ordered Mg0.25Cd0.75Te (No. 121), Li on the Cd site; ML-r2SCAN+rVV10 with HSE06 band edges (remark: further charges may be stable); transition level ε(1-/0) measured from the VBM 0.11 eV
MnF4 (No. 136); ML-r2SCAN+U+rVV10; effective mass of electrons 2.09 m_e
LaCoP5 (P4/mmm); ML-r2SCAN meta-GGA; shear modulus μ 62 GPa
CdS0.25Se0.0625Te0.6875/CdTe on Zn0.125Cd0.875Te(001); ML-HSE06 + SOC (remark: this method failed a lab check); conduction band offset of CdTe with respect to CdS0.25Se0.0625Te0.6875 0.31 eV
HoPt2Ti2 (No. 164); ML-r2SCAN meta-GGA (remark: 4f levels left out); estimated band gap 0.00 eV
Ba3Mg10TaVO18 (No. 6); ML-r2SCAN, with HSE06's ε∞; static dielectric constant κ 16.3
Ba2Mg2SeTeF2 (No. 99); ML-r2SCAN meta-GGA; static dielectric constant κ 12.8
Ca5SiRh (No. 225); ML-r2SCAN meta-GGA; shear modulus μ 19.1 GPa
Ba6RhAu (P-31c); ML-r2SCAN meta-GGA; shear modulus μ 6.9 GPa
crystalline Ag3Ti on a-HfSiO4; ML-r2SCAN meta-GGA (remark: a learned potential made the glass; this method failed a lab check); effective work function (EWF) 4.17 eV
FeNi(101) [P4/mmm] with an InBi(001) [P4/nmm] overlayer; ML-r2SCAN+rVV10 (remark: this method failed a lab check); work of separation 1.70 J m-2
Te2SO7(010) [Pmn2_1] with an Ag2F(10-10) [P-3m1] overlayer; ML-r2SCAN+rVV10 (remark: this method failed a lab check); work of separation 0.27 J m-2